Compound  Symmetry  Functional  Remark  Result
orthorhombic PtF₄(010) on top of cubic BaSnO₃(100)  -  ML-r2SCAN+rVV10 with HSE06 band edges  -  valence offset (film less substrate) -1.08 eV
Hf₂Fe₃  I4/mmm, no. 139  ML-DFT (r2SCAN)  -  bulk modulus 138 GPa
NbRh₃Ge₂  P6/mmm, no. 191  ML-DFT (r2SCAN)  -  shear modulus 103 GPa
amorphous zirconium tin oxide (Sn/(Zr+Sn) = 0.49)  -  ML-r2SCAN+rVV10  a learned potential made the glass  Young's modulus 132 GPa